## MgSn4Ge5Cl3F17 (P-1)
ML-r2SCAN+rVV10 results
G-modulus: 10.1 GPa

## Au2CaGe2La (Imm2)
ML-r²SCAN results
G-modulus: 36.0 GPa

## CdPd2ZrO6 (C2/c)
ML-r2SCAN+U results
formation energy from the elements: -1.59 eV/atom

## AuCuHf7Pt6Ti4Zn (Pmn21)
ML-r²SCAN results
formation energy from the elements: -0.84 eV/atom